FeGePt2Rh2S8 (Cm, no. 8) | ML-HSE06 | predicted E_gap 0.52 eV
AgRhO2 (R-3m, no. 166) | ML-HSE06 | predicted E_gap 2.11 eV
La6Ti3O5Se9 (P4mm, no. 99) | ML-HSE06 | predicted E_gap 0.20 eV
Ba8Li7Ta2B7O27 (C2/m, no. 12) | ML-GW (G0W0 from r2SCAN) | predicted E_gap 6.50 eV
Sr3Tl2Pd2Sb4 (P-3m1, no. 164) | ML-HSE06 | predicted E_gap 0.00 eV
LiSr2ReO6 (Fm-3m, no. 225) | ML-HSE06 | predicted E_gap 3.16 eV
KZrSe2F (P21/m, no. 11) | ML-HSE06 | predicted E_gap 1.95 eV
Sn5NbO12 (C2/m, no. 12) | ML-HSE06 | predicted E_gap 0.72 eV
AlPON2 (Cc) | ML-HSE06 | predicted E_gap 5.95 eV
K4Zr3S14 (P3121, no. 152) | an ML model of an optimally tuned hybrid with r2SCAN's spin-orbit coupling | predicted E_gap 3.12 eV
Pb6InSn8 (Fm-3m, no. 225) | ML-HSE06 | predicted E_gap 0.00 eV
LaGd3V3AsO16 (P-1) | ML-DD-r2SCANH with spin-orbit coupling | predicted E_gap 5.61 eV
Ta5Se8 (P63/mmc, no. 194) | ML-HSE06 | predicted E_gap 0.00 eV
Li2Ga4AsSe8 (C2, no. 5) | ML-HSE06 | predicted E_gap 1.11 eV
Lu2Ga4Ge3I18 (P-1) | ML-HSE06 | predicted E_gap 2.77 eV
In3PaBr7 (Cm, no. 8) | ML-HSE06 | predicted E_gap 2.69 eV